Estimated by a model fitted to DFT

When P63/mmc Pt2Si3(10-10) on P4/nmm SmSF(001) is calculated with estimated r2SCAN+rVV10 (remark: this method failed a lab check: work of separation), the work of separation is 1 J/m².